This document contains no calculations or measurements, only machine-learned estimates of what each named method would give. Some random noise has been added.

The value we adopt for the estimated HSE06 pair binding energy for neutral defects (positive means attraction) of a vacancy of O next to interstitial Co in anatase TiO2 (I41/amd) is about 0.9 eV.
For the Al–Sn complex (Al_i–Sn_Ge) in Ge, estimated HSE06 gives the binding energy E_b for neutral defects (> 0 is attractive) as 0.8 eV.
If you need the trapping energy (energy released when the neutral cluster binds one more neutral interstitial) for the complex formed when an interstitial Ag atom joins the Mg4V complex in Si, estimated HSE06 gives 3.3 eV.
For S on O's site next to interstitial Nb in monoclinic ZrO2 (P21/c), the estimated HSE06 association energy for neutral pair from neutral constituents (energy released on pairing) is 0.65 eV.
